# Learned estimates of DFT results for known or invented materials (not first-principles results)

When a film of TiSi2(001) (Fddd) on HfSe3(001) (P2_1/m) is calculated with ML-r²SCAN+rVV10, the shortest distance across is 2.5 Å.
When I4/m Ti5Te4(110) on R-3m Ba3Nb2O8(01-12), fit 3 is calculated with ML-r²SCAN+rVV10, the shortest distance across is 1.9 Å.
When a film of Ag(100) (Fm-3m) on ZnAs2(100) (P2_1/c) is calculated with ML-r²SCAN+rVV10, the shortest distance across is 2.6 Å.
When a film of FeCo(110) (Pm-3m) on PdS2(001) (Pbca) is calculated with ML-r²SCAN+rVV10, the shortest distance across is 2.2 Å.